crystal & symmetry & method & interband contribution to ε2 at 3 eV \\
\hline
Ti6MoRu5 & Immm & ML-r2SCAN & 28 \\
ZnRu2Al3 & P4/mmm & ML-r2SCAN & 12 \\
HfZrMo & I4mm & ML-r2SCAN & 20 \\
Ir4PdSi5 & P4/mmm & ML-r2SCAN & 12 \\
Y3CuAl3Ga2 & P-62m & ML-r2SCAN & 17 \\
La8Ge5P & I-4 & ML-r2SCAN & 13 \\
TaAl10Ir6Pd5 & Pmma & ML-r2SCAN & 10 \\
Na3Mg6Zr9In2 & P-4m2 & ML-r2SCAN+rVV10 & 12 \\
La3Cu2PdZr3 & P-62m & ML-r2SCAN & 12 \\
IrAg2Pt & P4mm & ML-r2SCAN & 12 \\
CaFeMo3 & I4mm & ML-r2SCAN & 22 \\
Mg8CoCu2 & C2/m & ML-r2SCAN & 8 \\